Estimated by a model fitted to DFT

ML-estimated r2SCAN run on monoclinic ZrO2, Lu diffusing interstitially, q=+3 finished: migration barrier = 2.09 eV
estimated HSE06 run on GaN, pair made of substitutional Na on the Ga site and substitutional Si on the N site finished: binding energy (positive if they attract) (Na_Ga(-2) + Si_N(0) → Na_Ga–Si_N(-2)) = 0.44 eV
surrogate HSE06 run on α-quartz SiO2 [P3221], pair made of substitutional C on the O site and a Si-site vacancy finished: binding energy (positive if they attract) (between neutral defects) = 6.77 eV
ML-predicted r2SCAN run on ZnSe, Ga diffusing interstitially, q=+1 finished: migration barrier = 0.94 eV
surrogate r2SCAN run on Ge, vacancy-mediated Sb diffusion on the Ge sublattice, q=-1 finished: migration barrier = 1 eV
ML-estimated HSE06 run on GaAs, pair made of substitutional F on the As site and substitutional Sn on the Ga site finished: binding energy (positive if they attract) (F_As(+2) + Sn_Ga(+1) → F_As–Sn_Ga(+3)) = -0.6 eV
estimated HSE06 run on Si, pair made of a substitutional Zn atom and a Na interstitial finished: binding energy (positive if they attract) (Zn_Si(-2) + Na_i(+1) → Zn_Si–Na_i(-1)) = 1.12 eV
estimated r2SCAN run on WS2 [P63/mmc], Ga migration by the interstitial mechanism, bulk 2H, charge +1 finished: migration barrier = 1.31 eV
ML-predicted r2SCAN run on CdTe, Ge diffusing interstitially, q=+4 finished: migration barrier = 1.37 eV
estimated HSE06 run on wurtzite BeO [P63mc], Li on Be's site next to interstitial Fe (remark: shallow levels aren't counted) finished: transition level above valence band (0/-1) = 6.42 eV
ML-HSE06 run on 4H-SiC, pair made of substitutional Bi on the Si site and substitutional Pd on the Si site (remark: shallow levels aren't counted) finished: transition level above valence band (+1/0) = 0.74 eV
estimated HSE06 run on hafnon (HfSiO4), pair made of substitutional Cu on the Si site and a H interstitial finished: binding energy (positive if they attract) (Fermi level at the valence band's top) = 0.36 eV
surrogate r2SCAN run on bixbyite Sc2O3, Y diffusing interstitially, q=+3 finished: migration barrier = 2.11 eV
ML-estimated HSE06 run on HfZrO4 [Pc], Al on Zr's site next to Sr on Hf's site, an ordered alloy finished: binding energy (positive if they attract) (Al_Zr(0) + Sr_Hf(0) → Al_Zr–Sr_Hf(0)) = 1.35 eV
ML-HSE06 run on alpha-Al2O3 [R-3c], pair made of substitutional Zn on the Al site and a Na interstitial (remark: shallow levels aren't counted) finished: transition level above valence band (+1/0) = 0.61 eV
surrogate HSE06 run on rhombohedral LaAlO3 [R-3c], Li on Al's site next to Nb on Al's site (remark: shallow levels aren't counted) finished: transition level above valence band (-1/-2) = 4.78 eV